Rough figures, taken from calculations and perturbed at random.

According to approximate r²SCAN (VASP, unrelaxed, k points: 4), the E_seg (bulk → site) for the phosphorus dopant replacing germanium at site 2 of atomic plane 2 (coordinated by 4 Ge) at the interface between germanium and amorphous Ti0.50Ge0.50, sample 1 equals -0.6 eV.
Q: What is the approximate r²SCAN (VASP, unrelaxed) E_seg (bulk → site) for Sb for Si in plane 4 (site 1, with 4 Si as neighbours) at a contact of amorphous Zr0.50Si0.50 on Si, sample 2? A: -0.3 eV.
In this work, the E_seg (bulk → site) for P for Ge in plane 2 (site 1, with 2 Ge and 2 Si as neighbours) at a contact of amorphous Ti0.50(Si,Ge)0.50 on Si0.5Ge0.5, sample 2 at the approximate r²SCAN (VASP, relaxed, k points: 4) level is about -0.51 eV.
Going by approximate HSE06 (VASP, unrelaxed, k points: 2), the E_seg (bulk → site) for Ga for Si in plane 1 (site 3, with 4 Ti and 2 Si as neighbours) at a contact of amorphous Ti0.50Si0.50 on Si, sample 6 should be about -1.3 eV.
The approximate r²SCAN (VASP, relaxed) result for the E_seg (bulk → site) of the Si/amorphous Ti0.50Si0.50 interface (sample 6) with Ga in place of Si at site 2 of layer 1 (neighboring atoms: 2 Ti and 3 Si) is -1.05 eV.
Based on approximate r²SCAN (Ansatz, on VASP's structure), the E_seg (bulk → site) for an amorphous Ti0.50Si0.50 contact on Si (wide sample 7) with P in place of the Si atom at site 23 in the film (adjacent to 7 Ti and 2 Si) is estimated at about -0.75 eV.
Approximate HSE06 with spin–orbit coupling puts the E_seg (bulk → site) for the indium dopant replacing silicon at site 2 of atomic plane 2 (coordinated by 4 Si) at the interface between silicon and amorphous Ti0.33Si0.67, sample 4 at -0.95 eV.
For the tin dopant replacing silicon at site 1 of atomic plane 2 (coordinated by 4 Si) at the interface between silicon and amorphous Mo0.33Si0.67, sample 2, approximate r²SCAN (Ansatz, on VASP's structure) gives the E_seg (bulk → site) as about 0.0 eV.
For a system consisting of the phosphorus dopant replacing silicon at site 1 of atomic plane 3 (coordinated by 4 Si) at the interface between silicon and amorphous Ti0.33Si0.67, sample 3, the approximate HSE06 with spin–orbit coupling E_seg (bulk → site) is about -0.86 eV.
